Surrogate-model predictions

Formula, Method, Remark, Result
P63/mmc NbSe2(0001) on Pnma Ni2Si(001), surrogate r²SCAN+rVV10, -, work of separation per unit area 1.38 J/m^2
tetragonal YSi2(001)/hexagonal NbN(10-11) interface, surrogate r²SCAN+rVV10, -, work of separation per unit area 3.11 J/m^2
tetragonal MoSi2(001)/cubic Ge(110) interface, surrogate r²SCAN+rVV10, this method failed a lab check: work of separation, work of separation per unit area 1.94 J/m^2
TaN(10-10) (P-62m)/rhombohedral RbSmSe2(10-14) interface, surrogate r²SCAN+rVV10, this method failed a lab check: work of separation, work of separation per unit area 1.72 J/m^2
cubic MgAu(100)/tetragonal Hf3Ge2(100) interface, surrogate r²SCAN+rVV10, -, work of separation per unit area 3.09 J/m^2
bct Pa(110)/cubic YZn(111) interface, surrogate r²SCAN+rVV10, -, work of separation per unit area 2.73 J/m^2
trigonal Sc2C(01-11)/tetragonal Ni2B(211) interface, surrogate r²SCAN+rVV10, -, work of separation per unit area 3.65 J/m^2
trigonal HfTe2(0001)/orthorhombic Pt2Ge3(100) interface, surrogate r²SCAN+rVV10, -, work of separation per unit area 0.95 J/m^2
rhombohedral ScBO3(10-14)/tetragonal TeO2(100) interface, surrogate r²SCAN+rVV10, -, work of separation per unit area 0.73 J/m^2
Fm-3m PtSn2(111) on P4/mmm CuAu(110), surrogate r²SCAN+rVV10, -, work of separation per unit area 1.83 J/m^2
P-3m1 Sc2C(0001) on Fm-3m Co2FeSi(110), surrogate r²SCAN+rVV10, -, work of separation per unit area 3.73 J/m^2
pyrochlore Bi2Ru2O7(110)/orthorhombic Sr3GeO(100) interface, surrogate r²SCAN+rVV10, this method failed a lab check: work of separation, work of separation per unit area 2.14 J/m^2
In(101) deposited on C-terminated Ti3AlC(001), surrogate r²SCAN+rVV10, "this method has passed no lab check, and failed one on pairs that react", interface separation energy 2.07 J/m^2
cubic NaBr(100)/rhombohedral RbTbSe2(10-11) interface, surrogate r²SCAN+rVV10, -, work of separation per unit area 0.26 J/m^2
tetragonal FePt(001)/hexagonal Pr(0001) interface, surrogate r²SCAN+rVV10, -, work of separation per unit area 3.96 J/m^2
cubic ScB12(100)/cubic Sc4C3(100) interface, surrogate r²SCAN+rVV10, this method failed a lab check: work of separation, work of separation per unit area 3.63 J/m^2
WC-type MoP(10-10)/orthorhombic Rb2PtS2(001) interface, surrogate r²SCAN+rVV10, this method failed a lab check: work of separation, work of separation per unit area 0.62 J/m^2
P4mm BaTiO3(100) on Cmc21 Ge2ON2(110), surrogate r²SCAN+rVV10, -, work of separation per unit area 1.41 J/m^2
Cmc21 Si2N2O(100) on Pnma YScO3(110), surrogate r²SCAN+rVV10, -, work of separation per unit area 3 J/m^2
Y(0001) deposited on MgF2(101), surrogate r²SCAN+rVV10, this method failed a lab check: a work of adhesion's change between two substrates, interface separation energy 0.9 J/m^2
cubic LaMg(110)/α-MoB(001) interface, surrogate r²SCAN+rVV10, -, work of separation per unit area 3.08 J/m^2
R-3m Th3N4(0001) on Pn-3m SiC2N4(110), surrogate r²SCAN+rVV10, -, work of separation per unit area 0.62 J/m^2
C2/m Nb6C5(11-1) on P6/mmm MgB2(10-11), surrogate r²SCAN+rVV10, -, work of separation per unit area 2.72 J/m^2
tetragonal NbTe4(100)/cubic FeRh(100) interface, surrogate r²SCAN+rVV10, -, work of separation per unit area 2.21 J/m^2